Machine-learning estimates (not simulated directly).

ML-r²SCAN run on Mo6NiGe3Au2 [P21], neutral Au vacancy, Au-rich finished: E_f = 0.76 eV
ML-r²SCAN run on Tl4CaRu3O14 [#53], neutral vacancy on the O sublattice, O-rich finished: E_f = 0.48 eV
ML-r²SCAN run on SrEuIr6 [#35], neutral vacancy on the Ir sublattice, Ir-rich finished: E_f = 0.99 eV
ML-r²SCAN run on Cu2GaTe3 [#12], neutral vacancy on the Cu sublattice, Cu-rich finished: E_f = 0.50 eV
ML-r²SCAN run on BeTaAu2 [#123], neutral vacancy on the Ta sublattice, Ta-rich finished: E_f = 1.27 eV
ML-r²SCAN+rVV10 run on BaCdO2 [Pnma], neutral O vacancy, O-rich finished: E_f = 3.63 eV
ML-r²SCAN+rVV10 run on IrSrO2 [#194], neutral vacancy on the Ir sublattice, Ir-rich finished: E_f = -0.48 eV
ML-r²SCAN run on Li2MgIrO4 [P2/m], neutral O vacancy, O-rich finished: E_f = 3.43 eV
ML-r²SCAN run on Be3WO6 [#14], neutral vacancy on the Be sublattice, Be-rich finished: E_f = 8.21 eV
ML-r²SCAN+U run on Ba3Sc2O7 [#139], neutral vacancy on the O sublattice, O-rich finished: E_f = -0.40 eV
ML-r²SCAN run on CoNi15Ge4 [#123], neutral vacancy on the Ni sublattice, Ni-rich finished: E_f = 1.03 eV
ML-r²SCAN run on K7RbAs8 [P42/mnm], neutral As vacancy, As-rich finished: E_f = 1.42 eV
ML-r²SCAN+U run on PZT 20/80 (Pb5ZrTi4O15) [#2], neutral vacancy on the O sublattice, O-rich finished: E_f = 5.20 eV
ML-r²SCAN run on Y2PtGe [#11], neutral vacancy on the Pt sublattice, Pt-rich finished: E_f = 2.86 eV
ML-r²SCAN run on Ti63Bi [#42], neutral vacancy on the Bi sublattice, Bi-rich finished: E_f = 3.28 eV
ML-r²SCAN run on BVO (BiVO4) [#141], neutral vacancy on the vanadium sublattice, V-rich finished: E_f = 12.18 eV
ML-r²SCAN run on TaNb6Rh [Amm2], neutral Ta vacancy, Ta-rich finished: E_f = 3.29 eV
ML-r²SCAN+rVV10 run on V6MoSe14 [#8], neutral vacancy on the Se sublattice, Se-rich finished: E_f = 1.88 eV
ML-r²SCAN run on La6HfMoN6 [#10], neutral vacancy on the Hf sublattice, Hf-rich finished: E_f = 4.63 eV
ML-r²SCAN run on Zn2Hf4N3 [#164], neutral vacancy on the N sublattice, N-rich finished: E_f = 3.65 eV
ML-r²SCAN run on lutetium oxyorthosilicate (Lu2SiO5) [#15], neutral vacancy on the O sublattice, O-rich finished: E_f = 6.10 eV
ML-r²SCAN run on Cu2MgNiTe4 [#121], neutral vacancy on the Cu sublattice, Cu-rich finished: E_f = 0.82 eV
ML-r²SCAN run on BaCo4Sb6 [#121], neutral vacancy on the Sb sublattice, Sb-rich finished: E_f = 1.62 eV
ML-r²SCAN run on KMn5Ge3 [#129], neutral vacancy on the Mn sublattice, Mn-rich finished: E_f = 0.84 eV
ML-r²SCAN run on SeN6 [#63], neutral vacancy on the Se sublattice, Se-rich finished: E_f = 0.80 eV
ML-r²SCAN run on magnesium dihydroxide (Mg(OH)2) [#19], neutral vacancy on the O sublattice, O-rich finished: E_f = 4.42 eV
ML-r²SCAN run on YIr3Al9 [#155], neutral vacancy on the Ir sublattice, Ir-rich finished: E_f = 4.28 eV
ML-r²SCAN run on Y4Cr3Ga4Sb12Ru [P4mm], neutral Y vacancy, Y-rich finished: E_f = 3.52 eV
ML-r²SCAN+rVV10 run on Ba4AsTe2Cl [#65], neutral vacancy on the Cl sublattice, Cl-rich finished: E_f = 4.87 eV
ML-r²SCAN run on Fe3Sn2Si4 [#63], neutral vacancy on the Si sublattice, Si-rich finished: E_f = 1.01 eV
ML-r²SCAN run on LaOS [#64], neutral vacancy on the S sublattice, S-rich finished: E_f = 0.71 eV
ML-r²SCAN run on Li4Hf3S8 [#213], neutral vacancy on the S sublattice, S-rich finished: E_f = 4.28 eV